Values estimated by a neural network

BiIn3Zr3Mg2Te (Imm2) | ML-r²SCAN | unscreened plasma energy of free electrons: 2.19 eV
silver niobium oxide (Ag2Nb4O11) (R3c) | ML-r²SCAN | highest polar longitudinal frequency: 895 cm-1
VMn2PO7 (Cm) | ML-r2SCAN+U | predicted least direct gap: 1.42 eV
rhombohedral DyOF, Dy-site Mg, in the growth that favours it most | ML-r2SCAN with HSE06 band edges (remark: further charges may be stable) | formation energy with Fermi level at valence band top (charge -1): 3.69 eV
Mg15Zn2GaPd12 intermetallic (Pmmm) | ML-r²SCAN | interband ε2 (0.75 eV): 47.9
Tl2Zn5Cu3Ni10 intermetallic (P2/m) | ML-r²SCAN | interband ε2 (2 eV): 15.1
a-Hf15.3Si8.3Zr5.3Ti4.3O66.7 | ML-r2SCAN+rVV10 (remark: a learned potential made the glass) | mean coordination of the cations: 5.62
SbSnSe2 (R3m) | ML-r2SCAN+rVV10 | reflectance (dip in reflectance): 51.6 %